Learned estimates of DFT results for known or invented materials:

Compound; Space group; Case; Functional; Remark; Result
In0.625Al0.1875Ga0.1875As/In0.75Ga0.25As0.25P0.75 heterojunction (substrate: GaP0.1875Sb0.8125(001)); -; -; ML-HSE06 + spin-orbit coupling; this method failed a lab check; band offset CBM(second layer) − CBM(first layer) 0.11 eV
crystalline Ta3WN4 on amorphous Al2O3 with 7 O/nm² between them; -; -; ML-r2SCAN; "a learned potential made the glass; this method failed a lab check"; metal gate effective work function 5.71 eV
In4Cu12SnBi3Rh20; P2/m, no. 10; -; ML-r2SCAN; -; shear modulus of elasticity 64 GPa
two-layer Mg2Ga2Se5 slab; -; -; ML-r2SCAN+rVV10; this method failed a lab check; ideal work of separation 0.250 J m⁻²
non-crystalline Si0.52Y0.39Al0.09O1.051N0.472; -; -; an ML model of a learned potential; -; mass density 3.83 g cm⁻³
La(SeO4)Cl; C2/m; -; ML-r2SCAN; -; hole effective mass 2.37 m0
Ba2AlGe2; P4_2/mmc, no. 131; -; ML-r2SCAN; -; predicted electronic band gap 0.00 eV
YMn3Po2As14Rh3; P-42_1m, no. 113; -; ML-r2SCAN; -; predicted electronic band gap 0.00 eV
Rh(111) contact to monolayer GaSe; -; -; ML-r2SCAN+rVV10 with HSE06 band edges; this method failed a lab check; n-SBH 1.07 eV
BaLi2SnSe4; I222, no. 23; -; ML-r2SCAN+rVV10; -; CBM effective mass 0.56 m0
cubic Ba2MgWO6(110) covered by tetragonal TaO2(110); -; -; ML-r2SCAN+rVV10; this method failed a lab check; work of separation W_sep 1.54 J m⁻²
MgS; F-43m; F on S's site; ML-DD-RSH-CAM; further charges may be stable; E(+/0) - E_VBM 4.37 eV
TiO2(110) [P4_2/mnm] covered by trigonal MgO2H2(0001); -; -; ML-r2SCAN+rVV10; this method failed a lab check; work of separation W_sep 0.32 J m⁻²
TbSc3ZnPd5; P6_3/mcm, no. 193; -; ML-r2SCAN; -; ΔEf -0.84 eV atom⁻¹
AlP/In0.125Ga0.875As0.8125P0.1875 heterojunction (substrate: Al0.8125Ga0.1875P(001)); -; -; ML-HSE06 + spin-orbit coupling; this method failed a lab check; band offset CBM(second layer) − CBM(first layer) 0.45 eV
NiAlP; Pnma, no. 62; -; ML-r2SCAN; -; ΔEf -0.49 eV atom⁻¹